Estimates, from a fitted model

# ML-estimated highest phonon frequency [THz]; ML-estimated volume per atom [Å^3]; ML-estimated formation enthalpy [eV per atom]; ML-estimated room-temperature thermal conductivity [W/(m K)]; ML-estimated bulk modulus [GPa]
SrMg2As2 = 8.13 25.0 -1.08 5.8 48.6
Rb3TbCl6 = 7.92 34.9 -2.42 0.86 16.1
MgTi(SiO3)3 = 33.3 12.12 -3.16 4.72 141
Cd3C2N4 = 55.0 14.16 0.10 4.05 88
CaTe2 = 6.10 31.8 -1.22 1.66 38.6
BiSeCl = 6.81 27.4 -0.67 0.98 30.0
Fe3Bi = 7.60 15.26 0.15 9.2 91
Rb8Na3Bi3IrCl24 = 8.95 30.0 -1.66 0.417 18.7
AlVO4 = 30.5 11.49 -2.80 4.45 120
TiFeIn = 8.49 16.30 -0.23 8.2 116
Al1.75Sb0.25Se0.15 = 11.0 21.1 -0.13 18.0 64
AlGa2 [#191] = 7.95 17.73 -0.03 84 65
Mo1.38W0.62Se4 = 10.5 20.2 -0.74 24.5 46.8
AuBS0.03Te0.97 = 26.7 21.0 0.10 3.47 42.8
KSi2Au = 15.6 25.1 -0.15 3.00 39.1
La7InFe3Pd3O21 = 19.1 12.56 -2.62 2.47 155
SmNi1.78Sb1.92Sn0.08 = 7.11 19.54 -0.71 15.1 100
BaSbS3 = 10.9 27.5 -1.20 0.78 27.7
Eu4Ti4CdIn2O18 = 22.9 12.34 -3.06 2.26 175
Rb3Mn2Te4 = 6.00 38.1 -0.94 1.09 17.5
Sr2AgSi3 [#70] = 11.9 23.9 -0.50 2.04 62
Ba2MgO6S = 28.8 13.39 -2.76 3.00 103
Mn0.35Fe0.65CO3 [#167] = 43.4 10.11 -1.64 3.44 109
Sr2EuSbO6 = 21.7 14.25 -2.94 3.08 134
CsCuCS3F [#187] = 38.3 23.1 -0.89 0.84 18.1
AgNdSe2 = 5.39 25.1 -1.40 0.92 57
Nd3GaS = 8.09 26.5 -1.14 11.9 63
Nd2Pt2Se7 = 6.73 22.9 -1.14 1.98 69
Sr0.0825Ca0.2475V2O5 = 30.2 13.03 -2.52 2.22 73
Se3Cl2 = 10.0 28.5 -0.25 0.97 11.3
B2NaO6Sb = 39.2 10.69 -2.25 6.6 75
TlC = 22.5 19.51 0.87 21.8 54